Q: What does ML-r2SCAN+rVV10 give for Ag(001) in contact with monazite-structured LaPO4(010) (remark: this method failed a lab check)?
A: The W_adh (upper limit 2 × metal surface energy) is 0.52 J/m².

Task: estimate the ML-r2SCAN+rVV10 result for a Ba2MgWO6(111) [Fm-3m]/NiCl2(0001) [R-3m] stack.
Answer: interfacial dipole energy -0.77 eV